A machine-learned model estimated all of the following values to approximate the stated functional; they are not calculations or measurements. Some random noise has been added.

The ML-predicted r2SCAN meta-GGA interface segregation energy (lowest-energy interface site minus semiconductor bulk site) for phosphorus on the Si sublattice at the interface of Si(001) with an overlayer of LaGe (remark: an idealized interface) is about -1.9 eV.
In ML-predicted r2SCAN meta-GGA, the dopant segregation energy (best interface site relative to the semiconductor interior, negative if the interface is preferred) associated with aluminum at an interstitial site at the junction of Zr (hcp) and Ge(111) (remark: an idealized interface) is -3.10 eV.
The ML-predicted r2SCAN meta-GGA result for the segregation energy (minimum dopant energy over interface sites minus its energy within the semiconductor) of substitutional zinc on the Ge site placed at the a-Lu0.8Nb0.2O1.7-on-Ge(001) interface (remark: an idealized interface; a learned potential made the glass) is -0.7 eV.
For the interfacial segregation energy of gallium occupying one Si site sitting between the Os film and the Si(001) surface (remark: an idealized interface), ML-predicted r2SCAN meta-GGA yields -0.7 eV.
Evaluating the interface segregation energy (lowest-energy interface site minus semiconductor bulk site) for Rh (fcc) on Si(001) with the N_i defect at the interface (remark: an idealized interface) with ML-predicted r2SCAN meta-GGA gives about -1.0 eV.
Question: For nickel at an interstitial site at the junction of Hf2Cu and Si(110) (remark: an idealized interface), what is the minimum segregation energy (interface minus semiconductor interior, at the most favourable site) in ML-predicted r2SCAN meta-GGA? Answer: about -1.1 eV.
Here the interface segregation energy (referenced to the dopant inside the semiconductor, negative if the best interface site attracts it) for one zirconium atom in an interstitial position at the interface between Hf2Ga3 and Si(110) (remark: an idealized interface) is given by ML-predicted r2SCAN meta-GGA as -3.28 eV.
